Estimates for ideal, clean interfaces

Crystal; Functional; Remark; Work of separation [J/m2]
cubic K2PdCl6 (111)/trigonal CaI2 (0001) interface; ML-predicted r²SCAN+rVV10; -; 0.17
tetragonal BaTiO3 (100)/cubic Li2Se (110) interface; ML-predicted r²SCAN+rVV10; -; 0.99
P-31m Li2ZrF6(10-10) on Pm-3m Ca3SnO(100); ML-predicted r²SCAN+rVV10; -; 0.69
hexagonal TaB2 (0001)/rhombohedral ZnSnF6 (11-20) interface; ML-predicted r²SCAN+rVV10; this method failed a lab check: work of separation; 1.84